Rough figures, taken from calculations and perturbed at random

Within approximate HSE06, C on O's site next to Si on Hf's site in Hf0.5Zr0.5O2 in hafnia's polar orthorhombic form, with Hf and Zr in alternate (001) planes is found to have a location of ε(+2/+1) above the valence band edge of 3.66 eV. O replacing a N atom paired with the N vacancy in wurtzite AlN in P63mc was studied in approximate HSE06, where its association energy for O_N(+1) + v_N(0) → O_N–v_N(+1) equals -0.18 eV.